Properties predicted by machine learning for possibly hypothetical materials (not first-principles results).

When BiGeGa₃ (space group No. 162) is calculated with ML-r2SCAN+rVV10 and r2SCAN, the highest polar longitudinal frequency is 259 cm-1.
We ran ML-r2SCAN+rVV10 and r2SCAN on Ba₃PtS₂ (space group No. 71) and found that its highest polar longitudinal frequency is 236 cm-1.
When Ga₂Si₂GeN₆ (space group No. 6) is calculated with ML-DFT (r2SCAN), the highest polar longitudinal frequency is 1023 cm-1.
When Ag2PbMnS4 (space group I-4) is calculated with ML-DFT (r2SCAN), the highest polar longitudinal frequency is 317 cm-1.
We ran ML-r2SCAN+rVV10 and r2SCAN on SrAg₂S₂ (space group No. 164) and found that its highest polar longitudinal frequency is 267 cm-1.
When Ba₂Cu(PO₄)₂ (space group No. 35) is calculated with ML-r2SCAN and HSE06, the highest polar longitudinal frequency is 1184 cm-1.
When CaW₂O₇ (space group No. 4) is calculated with ML-DFT (r2SCAN), the highest polar longitudinal frequency is 1018 cm-1.
When Ag₂NiF₄ (space group No. 55) is calculated with ML-DFT (r2SCAN), the highest polar longitudinal frequency is 456 cm-1.
We ran ML-DFT (r2SCAN) on ZnGa₂ZrN₄ (space group No. 121) and found that its highest polar longitudinal frequency is 768 cm-1.
We ran ML-DFT (r2SCAN) on B3N3H2 (space group P21/m) and found that its highest polar longitudinal frequency is 3275 cm-1.
When MnInF₃ (space group No. 33) is calculated with ML-r2SCAN+U and HSE06, the highest polar longitudinal frequency is 455 cm-1.
We ran ML-r2SCAN+rVV10 and r2SCAN on Rb₂NaTbCl₆ (space group No. 225) and found that its highest polar longitudinal frequency is 315 cm-1.